Machine-learning estimates for known or invented materials (not calculations):

Calculations on the neutral point defect V_K in Hg₂Li₃K₉S₈ in P6₃mc (K-rich growth conditions) with ML-r2SCAN+rVV10 yield a defect formation energy of 2.87 eV. Calculations on the neutral point defect V_Cl in CsSb₂Cl₇ in Pnma (Cl-rich growth conditions) with ML-r2SCAN+rVV10 yield a defect formation energy of 2.47 eV. With ML-r²SCAN, we obtain for the neutral point defect V_Cu in In₃CuPa₂ in P6/mmm (Cu-rich growth conditions) a defect formation energy of 0.83 eV. Calculations on the neutral point defect V_O in MoCrO₆ in P-1 (O-rich growth conditions) with ML-r²SCAN yield a defect formation energy of 1.65 eV. With ML-r²SCAN, we obtain for the neutral point defect V_O in Al₄Be₁₅O₂₁ in Cm (O-rich growth conditions) a defect formation energy of 7.39 eV. Calculations on a neutral O vacancy in SrCaSn2O6 in Pmc21 (O-rich) with ML-r²SCAN yield a defect formation energy of 4.70 eV. With ML-r²SCAN, we obtain for the neutral point defect V_As in NaSi₂As₃O₁₂ in Ibca (As-rich growth conditions) a defect formation energy of 9.34 eV. With ML-r²SCAN, we obtain for the neutral point defect v_V in V₄Ag₂SrO₁₂ in P4/nbm (V-rich growth conditions) a defect formation energy of 11.22 eV.